# Neural-network predictions for known or invented materials (not simulated directly)

We ran ML-r2SCAN with HSE06 band edges on Cr3Si on AlGaN2(0001) (remark: this method failed a lab check) and found that its electron barrier height is 1.32 eV. When a Ta5Si3/BP(001) stack is calculated with ML-r2SCAN with HSE06 band edges (remark: this method failed a lab check), the electron barrier height is 1.14 eV. We ran ML-r2SCAN with HSE06 band edges on WC on Ge(001) (remark: this method failed a lab check) and found that its electron barrier height is 0.56 eV. We ran ML-r2SCAN with HSE06 band edges on TiRh3 on 4H-SiC(000-1) (remark: this method failed a lab check) and found that its electron barrier height is 1.34 eV.